Estimated by a model fitted to DFT

## monoclinic HfO2, Be at a site normally held by Hf and a single Sn atom replacing Hf side by side
ML-estimated HSE06 results
remark: shallow levels aren't counted
-2/-4 charge-state transition energy above the VBM: 4.74 eV

## wurtzite AlN, As_N-C_Al pair
surrogate HSE06 results
remark: shallow levels aren't counted
energy of the 0/-1 transition above the valence band top: 4.01 eV